Surrogate-model predictions

At the ML-r²SCAN+rVV10 level, cubic ZrRu(110) on a fcc Ag(100) substrate shows an ideal work of separation of 2.8 J m-2.

According to ML-r²SCAN+rVV10, cubic ZrO2(111) on a trigonal CaCd2Sb2(0001) substrate has an ideal work of separation of 0.5 J m-2.

According to ML-r²SCAN+rVV10, hexagonal Ni3N(0001) on a monoclinic Te2O5(001) substrate (remark: this method failed a lab check: work of separation) has an ideal work of separation of 1.5 J m-2.

According to ML-r²SCAN+rVV10, hexagonal Zr(10-10) on a cubic RbCl(100) substrate (remark: this method failed a lab check: work of separation) has an ideal work of separation of 0.6 J m-2.